1. Hf2Ti3Si4(010) surface [Pnma]: ML-r²SCAN surface energy per unit area 1.98 J m-2